# Approximate values from a learned model

Within ML-HSE06+SOC, the interface of In0.1875Ga0.8125As0.6875Sb0.3125 with In0.1875Al0.6875Ga0.125As, (001) orientation, at the in-plane lattice constant of InP (remark: this method failed a lab check) is found to have a conduction band offset ΔE_c (positive if lower in In0.1875Ga0.8125As0.6875Sb0.3125) of 0.54 eV.
Within an ML model of a dielectric-dependent hybrid+SOC, the interface of KTaO3 with LaGaxSc1−xO3 (x = 0.5), (001) orientation, at the in-plane lattice constant of KTa0.5Nb0.5O3 (remark: this method failed a lab check) is found to have a valence band offset ΔE_v (positive if lower in LaGa0.5Sc0.5O3) of -0.09 eV.
Within ML-DFT (r2SCAN), V3Bi on amorphous HfSiO4 (remark: a learned potential made the glass) is found to have an ideal work of separation with unrelaxed surfaces of 0.33 J/m^2.
Within ML-r²SCAN, quasi-harmonic to first order, Ca7AlGe2Pd3Ru [No. 147] is found to have a mean linear thermal expansion coefficient at 300 K from r2SCAN of 14.4 10⁻⁶/K.
Within ML-r²SCAN+rVV10, a-Si76Te10Sb9Ge5 (remark: a learned potential made the glass) is found to have a density of 3.82 g/cm3.
Within ML-DFT (r2SCAN), amorphous SiO2/HfO2 with an oxide layer of 50% Ge and 50% V (remark: a learned potential made the glass; this method failed a lab check; the HfO2 is largely crystalline) is found to have a Vth change of -0.179 V.
Within ML-DFT (r2SCAN), Zr6AgPt2 [No. 38] is found to have a ħω_p of 2.79 eV.
KSeH [I212121] was studied in ML-hybrid DFT (HSE06), where its estimated band gap equals 3.84 eV.
Te on Y's site in SrYF5 [C2/c] (in the growth that favours it most) was studied in ML-r²SCAN with HSE06 band edges (remark: further charges may be stable), where its defect formation enthalpy with the Fermi energy at midgap equals 1.61 eV.
the interface of KTaO3 with SrZrO3, (001) orientation, at the in-plane lattice constant of NdScO3 was studied in an ML model of a dielectric-dependent hybrid+SOC (remark: this method failed a lab check), where its valence band offset ΔE_v (positive if lower in SrZrO3) equals 0.35 eV.
amorphous La68Si19Ti13 oxide was studied in an ML model of a learned potential, where its density equals 5.39 g/cm3.
Within ML-r²SCAN with HSE06 band edges, substitutional niobium on the silicon site in Be2Si2AsP3 [No. 5] (remark: further charges may be stable) is found to have an ε(0/-) − E_v of 1.44 eV.
Within ML-DFT-PBEsol, C15 GdMg2 is found to have a room-temperature resistivity of 51 μΩ·cm.
Within ML-r²SCAN+rVV10, Mn2Hf3S8 [C2/m] is found to have an electron band mass of 0.61 m_e.
Within ML-r²SCAN+rVV10, a (1 0 0) slab of Zn3AsSe2 [No. 61] is found to have an E_surf of 0.53 J/m^2.
Within ML-hybrid DFT (HSE06), CaZn3O4 [No. 166] is found to have an estimated band gap of 3.25 eV.
Within ML-r²SCAN+rVV10, a (10-11) slab of Fr2Ag6Ge4SeS7 [No. 160] is found to have an E_surf of 0.41 J/m^2.
Within ML-DFT (r2SCAN), ErLaCa [No. 186] is found to have a bulk modulus K of 26.6 GPa.
amorphous Si84La16 oxynitride with 25% N was studied in ML-r²SCAN+rVV10 (remark: a learned potential made the glass), where its formation energy E_f equals -2.57 eV/atom.
Within ML-r²SCAN+rVV10, Fe(110) bonded to corundum-structured Ga2O3(0001) (remark: this method failed a lab check) is found to have a reversible work per unit area to separate the interface into two free surfaces of 1.73 J/m^2.
Within ML-DFT (r2SCAN), Ba2CaSc2P4 [C2/m] is found to have an electron band mass of 0.61 m_e.
magnesium in aluminum at 700 K was studied in ML-DFT (r2SCAN), where its grain boundary segregation free energy equals -0.31 eV.
amorphous Hf19As22Sb8Nb51 was studied in ML-r²SCAN+rVV10 (remark: a learned potential made the glass), where its formation energy E_f equals -0.45 eV/atom.
Within ML-r²SCAN with hybrid band edges, amorphous Hf0.8Si0.2O2 on monolayer WS2 (remark: a learned potential made the glass; this method failed a lab check) is found to have a conduction band offset ΔE_c (positive if lower in WS2) of 1.95 eV.
Within ML-r²SCAN+rVV10, TiAl(101) bonded to VN(001) (remark: this method failed a lab check) is found to have a reversible work per unit area to separate the interface into two free surfaces of 2.41 J/m^2.
Within ML-DFT (r2SCAN), the barium–neodymium anti-site defect pair in Ba2NdNbS6 [No. 12] (charge: 0) is found to have a formation energy of a close antisite pair of 1.53 eV.
Within ML-DFT (r2SCAN), Mn5Si3 [No. 140] is found to have a ΔE_f of -0.29 eV/atom.
Within ML-r²SCAN with HSE06 band edges, the oxygen vacancy in NdOF [No. 129] (at the allowed chemical potentials that minimize its formation energy) (remark: further charges may be stable) is found to have a defect formation enthalpy with the Fermi energy at midgap of -1.25 eV.
Within ML-r²SCAN with HSE06 band edges, the hydrogen interstitial in Bi2CuSbO6 [No. 14] (at the allowed chemical potentials that minimize its formation energy) (remark: further charges may be stable) is found to have a defect formation enthalpy with the Fermi energy at midgap of 0.94 eV.
Sc7AgSn4Se3S12 [No. 36] was studied in ML-DFT (r2SCAN), where its hole mass equals 0.71 m_e.
A (3 1 -1) slab of NaVO2 [No. 12] was studied in ML-r²SCAN+rVV10, where its ionisation energy equals 2.70 eV.
Within ML-hybrid DFT (HSE06), YAg(TeO4)2 [No. 148] is found to have an estimated band gap of 2.93 eV.